Formula  Symmetry  Functional  Hole effective mass mh* in the (001) plane [m₀]
SrPb(BO₃)₂  R-3  ML-r2SCAN  2.4
KTl₂I₃  I4/mmm  ML-r2SCAN+rVV10  0.5
sodium hexafluorozirconate  P-3m1  ML-r2SCAN+rVV10  8
Na₃Sr₃Bi₂As  P-62m  ML-r2SCAN+rVV10  1.0
TlNaNpBr₆  P-31c  ML-r2SCAN+rVV10  1.9
K2PdTe3O12  R-3m  ML-r2SCAN  5
La₃Y₃In₂O₁₂  R-3  ML-r2SCAN+U  2.5
K₄CaTeSi₄O₁₄  P3m1  ML-r2SCAN  7
Fe₂InBSe₄  I-4  ML-r2SCAN  3
Cs₃Sc₂Cl₉  R-3c  ML-r2SCAN+rVV10  3.0
barium molybdate  I4₁/amd  ML-r2SCAN  4
Rb₂LiIrCl₆  P-3m1  ML-r2SCAN+rVV10  3